ML-HSE06 + spin-orbit coupling gives In0.3125Ga0.6875As0.5625P0.4375/Al0.8125Ga0.1875As0.875Sb0.125 on GaAs(001) (remark: this method failed a lab check) an electron barrier from the first layer into the second of 0.2 eV.

ML-HSE06 + spin-orbit coupling predicts that Zn$_{0.6875}$Cd$_{0.3125}$S$_{0.3125}$Se$_{0.6875}$/Al$_{0.125}$Ga$_{0.875}$As on AlP$_{0.75}$Sb$_{0.25}$(110) (remark: this method failed a lab check) has an electron barrier from the first layer into the second of 0.3 eV.

ML-HSE06 + spin-orbit coupling predicts that Al$_{0.4375}$Ga$_{0.5625}$As/germanium on GaAs(001) (remark: this method failed a lab check) has an electron barrier from the first layer into the second of -0.3 eV.

ML-HSE06 + spin-orbit coupling predicts that In0.25Ga0.75As/In0.5625Al0.4375P on GaAs(001) (remark: this method failed a lab check) has an electron barrier from the first layer into the second of 0.5 eV.

ML-HSE06 + spin-orbit coupling predicts that Zn0.3125Cd0.6875Se/GaSb on In0.25Ga0.75Sb(001) (remark: this method failed a lab check) has an electron barrier from the first layer into the second of 0.4 eV.

ML-HSE06 + spin-orbit coupling predicts that ZnSe$_{0.4375}$Te$_{0.5625}$/Al$_{0.125}$Ga$_{0.875}$As$_{0.625}$Sb$_{0.375}$ on InP(110) (remark: this method failed a lab check) has an electron barrier from the first layer into the second of -0.4 eV.

ML-HSE06 + spin-orbit coupling gives Al$_{0.1875}$Ga$_{0.8125}$Sb/Zn$_{0.9375}$Cd$_{0.0625}$Te on GaSb(001) (remark: this method failed a lab check) an electron barrier from the first layer into the second of 0.4 eV.

ML-HSE06 + spin-orbit coupling predicts that CdTe/CdSe0.375Te0.625 on ZnTe(001) (remark: this method failed a lab check) has an electron barrier from the first layer into the second of -0.4 eV.

ML-HSE06 + spin-orbit coupling gives Al$_{0.9375}$Ga$_{0.0625}$As/CdS$_{0.4375}$Se$_{0.5625}$ on MgS$_{0.125}$Se$_{0.875}$(001) (remark: this method failed a lab check) an electron barrier from the first layer into the second of -0.9 eV.

ML-HSE06 + spin-orbit coupling gives AlAs/In0.1875Al0.8125As0.75Sb0.25 on AlAs0.25Sb0.75(001) (remark: this method failed a lab check) an electron barrier from the first layer into the second of 0.3 eV.

ML-HSE06 + spin-orbit coupling gives GaAs$_{0.3125}$Sb$_{0.6875}$/silicon on GaAs(001) (remark: this method failed a lab check) an electron barrier from the first layer into the second of -0.7 eV.

ML-HSE06 + spin-orbit coupling predicts that Si$_{0.625}$Ge$_{0.375}$/Si$_{0.0625}$Ge$_{0.9375}$ on GaSb(001) (remark: this method failed a lab check) has an electron barrier from the first layer into the second of 0.2 eV.

ML-HSE06 + spin-orbit coupling predicts that Al$_{0.75}$Ga$_{0.25}$As$_{0.875}$P$_{0.125}$/Al$_{0.8125}$Ga$_{0.1875}$As$_{0.1875}$P$_{0.8125}$ on InP(110) (remark: this method failed a lab check) has an electron barrier from the first layer into the second of -0.3 eV.

ML-HSE06 + spin-orbit coupling gives In$_{0.875}$Ga$_{0.125}$As/In$_{0.5}$Al$_{0.5}$As$_{0.0625}$P$_{0.9375}$ on InAs$_{0.625}$P$_{0.375}$(001) (remark: this method failed a lab check) an electron barrier from the first layer into the second of 0.8 eV.

ML-HSE06 + spin-orbit coupling predicts that GaAs$_{0.375}$Sb$_{0.625}$/In$_{0.1875}$Al$_{0.5}$Ga$_{0.3125}$As$_{0.4375}$P$_{0.5625}$ on GaAs(001) (remark: this method failed a lab check) has an electron barrier from the first layer into the second of 0.0 eV.

ML-HSE06 + spin-orbit coupling gives In$_{0.1875}$Al$_{0.8125}$As/In$_{0.125}$Al$_{0.875}$P on GaAs(001) (remark: this method failed a lab check) an electron barrier from the first layer into the second of -0.4 eV.